Learned estimates of DFT results for materials that may not exist:

With ML-r²SCAN+rVV10 shifted to the HSE06 gap, we obtain for Th12H30IN6NaTe6 (R-3) a real refractive index (589 nm) of 2.92.

Calculations on CrO3 (chromium trioxide) (P6_3/mcm) with ML-r²SCAN shifted to the HSE06 gap yield a real refractive index (589 nm) of 2.51.

With ML-r²SCAN shifted to the HSE06 gap, we obtain for RaSm2F8 (F-43m) a real refractive index (589 nm) of 1.56.

With ML-r²SCAN+U shifted to the HSE06 gap, we obtain for Mg6Fe4Cu15Bi6O48 (P-1) a real refractive index (589 nm) of 3.21.

With ML-r²SCAN shifted to the HSE06 gap, we obtain for Zn4HfN4 (P1) a real refractive index (589 nm) of 2.71.

With an ML model of an independent-particle absorption spectrum (r²SCAN+rVV10, shifted to HSE06's gap), we obtain for C6H13ClN2 (P2_1) a real refractive index (589 nm) of 1.64.

With ML-r²SCAN+rVV10 shifted to the HSE06 gap, we obtain for Be6S4I4 (P-1) a real refractive index (589 nm) of 2.16.

Calculations on SrMnFeF7 (C2/m) with ML-r²SCAN+U shifted to the HSE06 gap yield a real refractive index (589 nm) of 1.59.